Machine-learning estimates, not calculations

ML-estimated r²SCAN+rVV10 predicts that Mo (110)/ScPt (110) has a work of separation of 3.49 J/m².
ML-estimated r²SCAN+rVV10 predicts that YSb (100)/KErTe2 (10-11) (remark: this method failed a lab check: work of separation) has a work of separation of 0.39 J/m².
ML-estimated r²SCAN+rVV10 gives Pnma TiSi(110) on I222 Ag2BaSnSe4(001) (remark: this method failed a lab check: work of separation) a work of separation of 1.17 J/m².
ML-estimated r²SCAN+rVV10 gives Ti5Te4 (100)/Sb2Te (0001) a work of separation of 0.27 J/m².
ML-estimated r²SCAN+rVV10 predicts that TiRu (100)/Au (100) has a work of separation of 4.1 J/m².
ML-estimated r²SCAN+rVV10 gives BiNbO4 (010)/KMgH3 (110) a work of separation of 0.72 J/m².
ML-estimated r²SCAN+rVV10 gives V2O5 (001)/PbI2 (0001) a work of separation of 0.17 J/m².
ML-estimated r²SCAN+rVV10 predicts that AgMg(110) on LiCl(110) (rock salt structure) (remark: this method failed a lab check: a work of adhesion's change between two substrates) has a work of separation of 0.38 J/m².
ML-estimated r²SCAN+rVV10 gives Zn (10-10)/NiF2 (100) (remark: this method failed a lab check: work of separation) a work of separation of 0.49 J/m².
ML-estimated r²SCAN+rVV10 predicts that P6/mmm VB2(10-11) on R-3 Zn2SiO4(11-20) (remark: this method failed a lab check: work of separation) has a work of separation of 1.55 J/m².
ML-estimated r²SCAN+rVV10 gives SrHg (110)/BaSiF6 (11-20) (remark: this method failed a lab check: work of separation) a work of separation of 0.56 J/m².
ML-estimated r²SCAN+rVV10 gives CuAl (001)/RuAl2 (001) (remark: this method failed a lab check: work of separation) a work of separation of 2.78 J/m².